ML-r²SCAN+rVV10 predicts that non-crystalline Ge$_{64}$Sb$_{5}$Te$_{23}$S$_{8}$ (remark: a learned potential made the glass) has a formation energy of 0.10 eV/atom.

ML-r²SCAN+rVV10 predicts that non-crystalline Al$_{0.57}$Si$_{0.43}$O$_{1.29}$N$_{0.283}$ (remark: a learned potential made the glass) has a formation energy of -2.70 eV/atom.

ML-r²SCAN+rVV10 gives amorphous Re58Ga42 oxide (remark: a learned potential made the glass) a formation energy of -2.01 eV/atom.

ML-r²SCAN+rVV10 predicts that non-crystalline Co$_{40}$Si$_{26}$H$_{34}$ (mass density 2.002 g cm⁻³) (remark: a learned potential made the glass) has a formation energy of 0.02 eV/atom.

ML-r²SCAN+rVV10 gives non-crystalline Ba$_{14}$Se$_{79}$S$_{7}$ (remark: a learned potential made the glass) a formation energy of -0.31 eV/atom.

ML-r²SCAN+rVV10 gives amorphous In84Mg16 oxide (remark: a learned potential made the glass) a formation energy of -1.92 eV/atom.

ML-r²SCAN+rVV10 gives non-crystalline 61.7WO$_{3}$-14.3B$_{2}$O$_{3}$-24MgO (mol%) (remark: a learned potential made the glass) a formation energy of -2.41 eV/atom.

ML-r²SCAN+rVV10 predicts that non-crystalline 90La$_{2}$O$_{3}$-10B$_{2}$O$_{3}$ (mol%) (remark: a learned potential made the glass) has a formation energy of -3.60 eV/atom.

ML-r²SCAN+rVV10 gives amorphous Si94Ni6 oxide (remark: a learned potential made the glass) a formation energy of -2.95 eV/atom.

ML-r²SCAN+rVV10 gives non-crystalline Si$_{50}$In$_{8}$Sn$_{5}$Se$_{37}$ (remark: a learned potential made the glass) a formation energy of -0.15 eV/atom.

ML-r²SCAN+rVV10 gives non-crystalline Hf$_{52}$N$_{48}$ (mass density 2.857 g cm⁻³) (remark: a learned potential made the glass) a formation energy of -1.54 eV/atom.

ML-r²SCAN+rVV10 predicts that amorphous Ge75Se18Te7 (remark: a learned potential made the glass) has a formation energy of 0.09 eV/atom.

ML-r²SCAN+rVV10 gives non-crystalline Ge$_{46}$Se$_{39}$Te$_{15}$ (remark: a learned potential made the glass) a formation energy of -0.08 eV/atom.

ML-r²SCAN gives amorphous Ni74Co20Y6 (remark: a learned potential made the glass) a formation energy of 0.04 eV/atom.

ML-r²SCAN gives a-Fe$_{66}$Co$_{19}$Nb$_{9}$P$_{6}$ (remark: a learned potential made the glass) a formation energy of 0.03 eV/atom.

ML-r²SCAN+rVV10 gives non-crystalline Si$_{0.69}$Hf$_{0.31}$O$_{0.633}$N$_{0.911}$ (remark: a learned potential made the glass) a formation energy of -1.99 eV/atom.